Surrogate-model predictions

- strontium carbonate (001) (Pnma)/RbPrSe2(10-14) (R-3m) interface: ML-r2SCAN+rVV10 work of separation W_sep 0.6 J m-2
- iridium(111) (Fm-3m)/diyttrium carbide (10-14) (R-3m) interface: ML-r2SCAN+rVV10 work of separation W_sep 3.7 J m-2
- cadmium(0001) (P6_3/mmc)/titanium disilicide (010) (Cmcm) interface: ML-r2SCAN+rVV10 work of separation W_sep 1.8 J m-2
- Ti3Ge(101) (I-4)/bismuth dioxide (100) (C2/c) interface: ML-r2SCAN+rVV10 (remark: this method failed a lab check: work of separation) work of separation W_sep 4.3 J m-2